Machine-learning estimates, not calculations

monoclinic hafnium(IV) oxide, Lu<sub>Hf</sub>–Co<sub>i</sub> by surrogate HSE → binding energy (positive if they attract) (Lu_Hf(-1) + Co_i(-1) → Lu_Hf–Co_i(-2)) 0.02 eV
WC-type tantalum nitride, diffusion of nitrogen-site silver via nitrogen vacancies by ML-r²SCAN → migration barrier 5.08 eV